| Formula | Symmetry | Case | Functional | Remark | Result |
|---|---|---|---|---|---|
| Si-Sn-O glass (cation ratio Si:Sn = 71:29) | - | - | ML-r2SCAN+rVV10 | a learned potential made the glass | density 3.3 g/cm³ |
| amorphous Al61Hf28Bi11 oxynitride with 32% N | - | - | ML-r2SCAN+rVV10 | a learned potential made the glass | formation energy -2.6 eV/atom |
| ScAlPd3Ru6 | I-4 | - | ML-DFT (PBEsol) | - | bulk modulus 238 GPa |
| NbSe3(001) [P21/m]/SrBr2(001) [P4/n] junction | - | - | ML-r2SCAN+rVV10 | this method failed a lab check | work of separation 0.3 J/m² |
| In2GeO2 | P-421m | - | ML-r2SCAN meta-GGA | without LO-TO splitting | highest zone-center phonon 528 cm-1 |
| Ni26CuB27 | F-43m, #216 | - | ML-r2SCAN meta-GGA | - | shear modulus 105 GPa |
| La3In7Si9Pd3Ru | I4/m | In and La on each other's sites, charge: 0 | ML-r2SCAN meta-GGA | - | energy to exchange two nearby atoms 1.5 eV |
| amorphous B0.8Al0.2O1.5 on Ge | - | - | ML-r2SCAN with hybrid band edges | a learned potential made the glass; this method failed a lab check | electron barrier 4.7 eV |
| (110) ZnBeS2 surface | I-42d, #122 | - | ML-r2SCAN+rVV10 | - | ionization potential 6.6 eV |
| Cu3TiZrSi3P7 | P-4m2, #115 | - | ML-r2SCAN meta-GGA | - | plasma frequency 2.7 eV |
| CeLaO2 | P-4m2, #115 | - | ML-HSE06 hybrid DFT | - | predicted band gap 0.0 eV |
| Zn7Tl3NbS11 | P6/mcc, #192 | - | ML-r2SCAN+rVV10 | - | electron effective mass 1.4 m_e |
| MoTe2 monolayer on an Al(110) electrode | - | - | ML-r2SCAN+rVV10 | - | unrelaxed work of separation 0.6 J/m² |
| silicon zinc oxide glass (Zn/(Si+Zn) = 0.34) | - | - | ML-HSE06 hybrid DFT | a learned potential made the glass | predicted gap with tail states 5.0 eV |
| Ti2GaN(0001) [P63/mmc]/Ge(100) [Fd-3m] junction | - | - | ML-r2SCAN+rVV10 | this method failed a lab check | work of separation 3.5 J/m² |
| (110) Mn3CoLi4O8 surface | C2/m, #12 | from the bulk band edges | ML-HSE06 hybrid DFT | - | ionization potential 4.8 eV |
| Mg3Fe5Ti | P4/mmm, #123 | - | ML-r2SCAN meta-GGA | - | shear modulus 43 GPa |
| VP/O-terminated diamond(111) Schottky junction | - | - | ML-r2SCAN with HSE06 band edges | this method failed a lab check | electron barrier 3.3 eV |
| Au2HfGe | Fm-3m | (211) surface | ML-r2SCAN meta-GGA | - | work function 4.5 eV |
| Ti3Ga on GaN(10-10) | - | - | ML-r2SCAN meta-GGA | - | interface energy -0.9 J/m² |
| As-Ge-Se-Ga glass (27 at.% Ge, 25 at.% Se and 20 at.% Ga, balance As) | - | - | an ML model of a learned potential | - | density 4.8 g/cm³ |
| GeF2 | Pnma | - | ML-r2SCAN meta-GGA | - | mean linear thermal expansion at 300 K 32 ppm/K |
| InGaSb (In content 6.25%)/AlAs heterojunction on GaAs(001) | - | - | ML-HSE06 + spin-orbit coupling | this method failed a lab check | hole barrier from the first layer into the second 1.8 eV |
| YbPSe4 | Ama2, #40 | - | ML-r2SCAN meta-GGA | - | electron effective mass 10 m_e |